## amorphous Al65Sc35 oxide
ML-r2SCAN with HSE06's shift results
remark: a learned potential made the glass; this method failed a lab check
predicted Tauc gap: 5.82 eV

## rhombohedral Ni3S2 (10-11) on cubic BaO (100)
ML-r2SCAN+rVV10 results
remark: this method failed a lab check
work of separation: 0.91 J m⁻²

## CdCu2SSnTe3 (Cm), substitutional niobium on the cadmium site
ML-hybrid DFT (HSE06) results
remark: further charges may be stable
trap level E_t − E_v (+/0): 0.47 eV

## Al2Ge3Mn3O12 garnet, neutral vacancy on the oxygen sublattice, μ_O at the O-rich limit
ML-r2SCAN+U results
defect formation enthalpy ΔH_f: 4.33 eV